Compound	Space group	Functional	Result
Cu-Zn-Ga compound Cu4Zn4Ga	I4/mmm	ML-DFT (r2SCAN)	root-mean-square Fermi velocity 12.8 ×10⁵ m/s
Al2Cd3Si3O12 garnet	-	ML-DFT (r2SCAN)	lattice vibrational free energy at 1000 K -155 meV per atom